Machine-learning estimates, not calculations

ML-estimated r²SCAN+rVV10 run on rutile-type TiO2(100) covered by Cd(0001) (remark: this method failed a lab check: a work of adhesion's change between two substrates) finished: work of separation = 0.5 J/m^2
ML-estimated r²SCAN+rVV10 run on BaO-terminated BaSnO3(001) covered by Re(0001) (remark: this method failed a lab check: a work of adhesion's change between two substrates) finished: work of separation = 0.93 J/m^2
ML-estimated r²SCAN+rVV10 run on Fd-3m Ge(111) with a P-421m BaS3(101) overlayer finished: work of separation = 1.01 J/m^2
ML-estimated r²SCAN+rVV10 run on R-3m NaErS2(10-14) with a P6/mmm ScB2(11-20) overlayer (remark: this method failed a lab check: work of separation) finished: work of separation = 1.17 J/m^2
ML-estimated r²SCAN+rVV10 run on Pm-3m CsHgF3(100) with a C2/m Ni3Sn4(001) overlayer (remark: this method failed a lab check: work of separation) finished: work of separation = 1.68 J/m^2
ML-estimated r²SCAN+rVV10 run on P-6m2 MoC(10-11) on C2/c Bi2Se3O10(110) (remark: this method failed a lab check: work of separation) finished: work of separation = 2.2 J/m^2
ML-estimated r²SCAN+rVV10 run on P-3m1 MgBr2(0001) on Cmcm Ca3VN3(010) finished: work of separation = 0.37 J/m^2
ML-estimated r²SCAN+rVV10 run on I4/mmm Sm2O2Te(103) with a Pm-3m AuZn(110) overlayer (remark: this method failed a lab check: work of separation) finished: work of separation = 0.98 J/m^2
ML-estimated r²SCAN+rVV10 run on P-6m2 ZrTe(10-11) with a P42/mnm MoO2(101) overlayer finished: work of separation = 3.27 J/m^2
ML-estimated r²SCAN+rVV10 run on Fm-3m LiBr(100) with an I41/amd YSi2(001) overlayer (remark: this method failed a lab check: work of separation) finished: work of separation = 0.39 J/m^2
ML-estimated r²SCAN+rVV10 run on P63/mmc LaSeF(0001) with a Fm-3m Pb(111) overlayer (remark: this method failed a lab check: work of separation) finished: work of separation = 0.5 J/m^2
ML-estimated r²SCAN+rVV10 run on P6/mmm TiB2(0001) with a Pm-3m ErMg(110) overlayer finished: work of separation = 4.26 J/m^2